Properties predicted by machine learning for possibly hypothetical materials:

Formula; Symmetry; System; Functional; Remark; Result
LiLuO2; Pnma, orthorhombic; -; ML-DFT (r2SCAN); -; electron effective mass 0.58 mₑ
CaIr2Ge; I41/amd, tetragonal; -; ML-DFT (r2SCAN); -; Drude plasma energy ħΩ_p 2.71 eV
HfNb/Al2O3 interface; -; -; ML-DFT (r2SCAN); "a learned potential made the glass; this method failed a lab check"; effective work function 3.71 eV
amorphous 37.9Al2O3-55.2SiO2-6.9BaO (mol%); -; -; ML-DFT (r2SCAN); a learned potential made the glass; static relative permittivity εr 6.57
Nb3ReN; Pca21, orthorhombic; -; ML-DFT (r2SCAN); -; orientation-averaged linear expansion coefficient α(300 K) 5.4 ppm/°C
Ga0.8Ho0.2O1.5 gate dielectric on Ge7Sn; -; -; ML-r²SCAN with hybrid band edges; "a learned potential made the glass; this method failed a lab check; 4f levels left out"; electron barrier height 1.26 eV
PrNiSbO6; P312, trigonal; V_Sb^0 center, Sb-rich; ML-DFT (r2SCAN); -; formation energy E_f 9.79 eV
CaInSiO4·H2O; Cc; -; ML-DFT (r2SCAN); -; effective mass of holes 8.7 mₑ
C2/m Pt3Si(11-1) on P63mc BeO(11-20); -; -; ML-r²SCAN+rVV10; this method failed a lab check; ideal work of separation (W_sep) 0.83 J m⁻²
P21 Te2O5(001)/R-3m PtCoO2(01-12) interface; -; -; ML-r²SCAN+rVV10; this method failed a lab check; ideal work of separation (W_sep) 1.11 J m⁻²
amorphous Si24Sb15Se61; -; -; ML-hybrid DFT (HSE06); a learned potential made the glass; predicted band gap excluding tail states 2.51 eV
Mn4Cr3W3N10; Cmc21, orthorhombic; V_N^0 center, N-rich; ML-DFT (r2SCAN); -; formation energy E_f 1.34 eV